Surrogate-model predictions

| crystal | space group | case | theory | binding energy E_b (isolated defects minus complex) for Fermi energy at the conduction band edge [eV] |
|---|---|---|---|---|
| monoclinic hafnium oxide | No. 14 | silver substituting for hafnium neighboring tungsten substituting for hafnium | ML-estimated hybrid DFT (HSE06) | -0.78 |